Surrogate-model predictions

| compound | method | work of separation per unit area [J m⁻²] |
|---|---|---|
| trigonal Ta2C(01-11)/cubic ScAl3(100) interface | surrogate r2SCAN+rVV10 | 3.41 |
| cubic AlP(100)/tetragonal Cu2ZnGeTe4(001) interface | surrogate r2SCAN+rVV10 | 1.33 |
| hexagonal Os(10-10)/hexagonal Ru(0001) interface | surrogate r2SCAN+rVV10 | 6.01 |
| tetragonal Pt2Si(100)/tetragonal TaO2(100) interface | surrogate r2SCAN+rVV10 | 1.09 |